Approximate values from a learned model for real and hypothetical materials (not simulated directly)

ML-DFT-r2SCAN run on Co2Lu2O7 in R3, V(O)^0 finished: change in net magnetic moment per vacancy = 0.08 μ_B
ML-r2SCAN+rVV10 run on C16H10PdN6S2 in P-1 finished: S-wave velocity V_S = 1.7 km s⁻¹
ML-r2SCAN+rVV10 run on Fe(110) bonded to CuAl2-structured Mo2B(101) (remark: this method failed a lab check) finished: work of adhesion (capped at twice the metal surface energy) = 4.8 J m-2
ML-r2SCAN+U and HSE06 run on ZnNi2WO6 in R3 finished: ionic dielectric constant = 13